Estimated by a model fitted to DFT

crystal & functional & remark & work of separation W_sep [J/m²] \\
\hline
MgO (100) [Fm-3m] on top of SrSnO3 (010) [Pnma] & surrogate r²SCAN+rVV10 & - & 2.2 \\
Co2AlSi2 (0001) [P-3m1] on top of Al6Ge5 (11-20) [R-3c] & surrogate r²SCAN+rVV10 & this method failed a lab check: work of separation & 2.4 \\